A machine-learned model estimated all of the following values to approximate the stated functional; they are not calculations or measurements. Some random noise has been added.

We report the ML-HSE06 defect-defect binding energy for the Ga-on-Ge substitution and a single B interstitial in adjacent positions in the Ge (Fd-3m) lattice (remark: all defects neutral) as 1.1 eV.
Estimated relaxed work of separation (impurity left on the energetically preferred surface) for the NiAl(110)/MoSi2(001) (molybdenum disilicide structure) junction incorporating 13.0 F atoms per square nanometre (remark: not checked against measurements) (ML-r2SCAN): 0.6 J/m².
ML-HSE06 predicts the sequential binding energy (energy with which the preformed neutral cluster holds one further neutral interstitial) for a vacant site bordered by two Ga in substitutional positions in Si with interstitial Cu attached to be 2.8 eV.
For the complex formed when Mn at an interstitial site joins a complex of one vacancy and one Ga on adjoining lattice sites in silicon (remark: all defects neutral), ML-HSE06 gives the incremental interstitial binding energy as about 2.7 eV.
For a single Na atom replacing Ge immediately neighbouring the V_Ge defect in Ge, we find the ML-HSE06 binding energy (drop in energy from two distant neutral defects to one neutral pair) to be 2.5 eV.
Using ML-HSE06, we find that the binding energy (neutral pair relative to its separate neutral parts, positive if bound) for the Br-on-Te substitution in the first coordination shell of a single N atom replacing Te in zinc-blende ZnTe is 2.1 eV.
Applied to Li at an interstitial site and one Mn atom in place of a host Hf atom on neighbouring sites in HfO2 (P21/c), ML-HSE06 gives the pair binding strength (energy by which the neutral pair lies below its separate neutral constituents) as 5.1 eV.
With exchange and correlation described by ML-r2SCAN, the segregation energy (negative when the best interface site is more stable than a site inside the semiconductor) for an interstitial Pt atom placed at the Nb3Ga2-on-Si(110) interface (remark: an idealized interface) is about -2.8 eV.
Within the ML-HSE06 approximation, the binding energy for the 1NN complex of interstitial Pt with Cd on a host lattice site in Ge (Fd-3m) (remark: all defects neutral) takes the value 1.3 eV.
Turning to Ni occupying one Cu site and C on the Cu sublattice on neighbouring sites in Cu2O, the ML-HSE06 binding energy (cost of moving the two defects far apart, all species neutral) amounts to 1.0 eV.
The table lists the ML-r2SCAN interfacial segregation energy (energy at the preferred interface site, taking the semiconductor interior as zero) for the Co interstitial at the interface of V3Pt on Ge(111) (remark: an idealized interface) as -1.4 eV.
Turning to the nearest-neighbour pair of a single B adatom and N on the S sublattice in monolayer WS2, the ML-HSE06 binding energy (cost of moving the two defects far apart, all species neutral) amounts to 3.4 eV.
Checked the ML-HSE06 pair binding strength (energy by which the neutral pair lies below its separate neutral constituents) for an extra Zr atom between lattice sites next to an extra H atom between lattice sites in ZnTe and got 2.04 eV.
ML-HSE06 neutral binding energy (referenced to the two isolated neutral defects, positive if pairing is favoured) for the S interstitial with an interstitial Ru atom as its nearest neighbour in germanium: 0.97 eV.
For the segregation energy (minimum dopant energy over interface sites minus its energy within the semiconductor) for As at a site normally held by Si at the buried interface of amorphous Ti0.8B0.2O1.63N0.18-covered SiGe(001) (remark: an idealized interface; a learned potential made the glass), the ML-r2SCAN value is -0.2 eV.
As for interstitial Fe where Ti meets Ge(001) (remark: an idealized interface), the segregation energy (dopant energy at the best interface site minus that inside the semiconductor) with ML-r2SCAN comes out at about -4.0 eV.
The relaxed separation energy per unit area that ML-r2SCAN+rVV10 assigns to α-cristobalite-type SiO2(101) coated with Au(001), with 2.4 C atoms per square nanometre at the boundary (remark: this method failed a lab check: a work of adhesion's change between two substrates) is 0.2 J/m².
Question: For the N_i defect in the interfacial region of Cr (bcc)/Si(111) (remark: an idealized interface), what is the dopant segregation energy (positive if the dopant prefers the semiconductor interior to every interface site) in ML-r2SCAN? Answer: about -1.58 eV.
